Estimates for ideal, clean interfaces

compound	theory	remark	work of separation per unit area [J m-2]
film of rhombohedral Ti5Al2C3(0001) on trigonal Li2CeP2(0001)	surrogate r2SCAN+rVV10	this method failed a lab check: work of separation	2.35